Calculated results with some random noise added

- diamond cubic Si (Fd-3m), Zn on Si's site next to interstitial Co: approximate HSE binding energy (Fermi energy at the conduction band edge, > 0 is attractive) 1.56 eV
- BN (No. 194), migration of the fluorine interstitial, hexagonal, singly negative: approximate r²SCAN migration energy in the (0 0 1) plane 0.14 eV
- hexagonal GaN, N_i-B_Ga associate: approximate HSE (3+/2+) charge transition level above the VBM 0.16 eV
- monoclinic HfO2, Cu_i-N_O associate: approximate HSE binding energy (N_O¹⁻ + Cu_i²⁺ → (N_O–Cu_i)¹⁺, > 0 is attractive) 0.52 eV
- hexagonal La2O3 (P-3m1), Al on La's site next to N on O's site: approximate HSE (4+/2+) charge transition level below the CBM 3.43 eV
- ordered Hf0.5Zr0.5O2 (No. 7), V_O-Y_Zr associate, ordered arrangement of the alloy atoms: approximate HSE binding energy (Y_Zr⁰ + V_O²⁺ → (Y_Zr–V_O)²⁺, > 0 is attractive) 0.66 eV
- wurtzite ZnO, V_Zn-Na_Zn associate: approximate HSE (remark: the host may rearrange around Na_Zn–v_Zn(0)) (0/2-) charge transition level above the VBM 0.76 eV
- 2H-AlN, Y_Al-Ca_Al associate: approximate HSE binding energy (neutral pair from neutral constituents, > 0 is attractive) 0.32 eV
- α-Al2O3 (R-3c), C on O's site next to Mg on Al's site: approximate HSE binding energy (neutral pair from neutral constituents, > 0 is attractive) 2.15 eV
- rutile GeO2 (No. 136), As_Ge-Al_Ge associate: approximate HSE binding energy (neutral pair from neutral constituents, > 0 is attractive) 3.92 eV
- Ge (Fd-3m), Ta migration by the interstitial mechanism, diamond-cubic, charge +2, unpaired electrons: 3: approximate r²SCAN migration energy (Em) for three-dimensional transport 1.1 eV
- monoclinic ZrO2 (No. 14), La_Zr-Ge_Zr associate: approximate HSE (0/1-) charge transition level above the VBM 0.72 eV
- monoclinic Ga2O3, Zr_Ga-Si_Ga associate: approximate HSE binding energy (Fermi level at the host's own trapped hole's level, > 0 is attractive) -0.13 eV
- SiC (P63mc), N migration by the interstitial mechanism, 4H, charge -1: approximate r²SCAN migration energy in the (0 0 1) plane 2.4 eV
- indium gallium zinc oxide InGaZnO4 (No. 10), F_i-Sn_In associate, ordered arrangement of the alloy atoms: approximate HSE (remark: Sn_In–F_i(+1) is lower with its parts further apart; the host may rearrange around Sn_In–F_i(+1); Sn_In–F_i can rearrange into a lower defect; F_i can rearrange into a lower defect) binding energy (Sn_In¹⁺ + F_i⁰ → (Sn_In–F_i)¹⁺, > 0 is attractive) -0.35 eV
- zircon-type HfSiO4, Y_Hf-B_Si associate: approximate HSE binding energy (neutral pair from neutral constituents, > 0 is attractive) 1.77 eV
- rhombohedral LaAlO3 (R-3c), Si on Al's site next to a vacancy of Al: approximate HSE binding energy (Fermi energy at the conduction band edge, > 0 is attractive) 0.48 eV
- ZrSiO4 (No. 141), Al_Si-Al_Si associate: approximate HSE (remark: the host may rearrange around Al_Si–Al_Si(+1)) (1+/0) charge transition level above the VBM 0.32 eV
- 2H-MoS2, H_i-C_S associate: approximate HSE binding energy (Fermi energy at the conduction band edge, > 0 is attractive) 3.07 eV
- cubic CaF2, H_i-V_Ca associate: approximate HSE (remark: the host may rearrange around v_Ca–H_i(+1)) (1+/0) charge transition level above the VBM 1.21 eV
- scandium oxide Sc2O3 (No. 206), migration of the palladium interstitial, bixbyite, doubly positive, unpaired electrons: 2: approximate r²SCAN (remark: If the spin changes on the way, to 0 unpaired electrons, the barrier in r2SCAN could be as low as 1.37 eV; If the spin changes on the way, to 0 unpaired electrons, the barrier in HSE06 could be as low as 1.28 eV) migration energy (Em) for three-dimensional transport 1.66 eV
- ZB InP, V_In-Si_In associate: approximate HSE (remark: Si_In–v_In can rearrange into a lower defect; v_In can rearrange into a lower defect) binding energy (Si_In¹⁺ + V_In³⁻ → (Si_In–V_In)²⁻, > 0 is attractive) 0.66 eV
- 2H-WS2, O_S-Nb_W associate: approximate HSE binding energy (neutral pair from neutral constituents, > 0 is attractive) 0.29 eV
- zinc blende Si0.5Ge0.5 (No. 216), O_i-Sb_Si associate, ordered arrangement of the alloy atoms: approximate HSE binding energy (Sb_Si¹⁺ + O_i⁰ + 2 e⁻ → (Sb_Si–O_i)¹⁻, > 0 is attractive) 0.33 eV
- tetragonal SnO, K_Sn-Ga_Sn associate: approximate HSE binding energy (Fermi energy at the valence band edge, > 0 is attractive) 0.9 eV